Surrogate-model predictions

At the ML-r2SCAN+rVV10 level, BaAg2(011) on top of Dy(10-10) shows a work of separation of 1.4 J/m².
According to ML-r2SCAN+rVV10, LaGa2(10-12) on top of Th(111) has a work of separation of 2.4 J/m².
According to ML-r2SCAN+rVV10, C2/m TaSb2(10-1) on Pbcn Mo2C(101) has a work of separation of 2.3 J/m².
At the ML-r2SCAN+rVV10 level, CuAu(001) on top of SiC2N4(100) (remark: this method failed a lab check: work of separation) shows a work of separation of 1.7 J/m².
According to ML-r2SCAN+rVV10, P21/m Ir4Si5(001) on Pnnm InS(101) (remark: this method failed a lab check: work of separation) has a work of separation of 1.8 J/m².
At the ML-r2SCAN+rVV10 level, Be(10-11) on top of NbTe2(10-1) shows a work of separation of 0.8 J/m².
According to ML-r2SCAN+rVV10, Pm-3m HoHg(111) on Fm-3m LaN(100) (remark: this method failed a lab check: work of separation) has a work of separation of 1.6 J/m².
According to ML-r2SCAN+rVV10, HfW2(111) on top of Sb2Te2Se(0001) (remark: this method failed a lab check: work of separation) has a work of separation of 2.7 J/m².
At the ML-r2SCAN+rVV10 level, NbP(001) on top of CsF(100) (remark: this method failed a lab check: work of separation) shows a work of separation of 0.6 J/m².
According to ML-r2SCAN+rVV10, BaPd(010) on top of LaPd3(110) has a work of separation of 1.8 J/m².
According to ML-r2SCAN+rVV10, Fm-3m HoTe(100) on I41/amd Mo2N(001) has a work of separation of 2.3 J/m².
According to ML-r2SCAN+rVV10, NiTe2(0001) on top of Mo2N(101) has a work of separation of 2.5 J/m².
According to ML-r2SCAN+rVV10, Fm-3m PrH2(110) on F-43m ZnSe(110) (remark: this method failed a lab check: work of separation) has a work of separation of 1.4 J/m².
At the ML-r2SCAN+rVV10 level, ScB2(10-11) on top of RuSb2(110) (remark: this method failed a lab check: work of separation) shows a work of separation of 2.2 J/m².
According to ML-r2SCAN+rVV10, Cmcm TiSi2(010) on Cmcm YGe3(010) has a work of separation of 2.9 J/m².
According to ML-r2SCAN+rVV10, P63/mmc Hf(10-10) on P6/mmm SrPd5(11-21) has a work of separation of 4.3 J/m².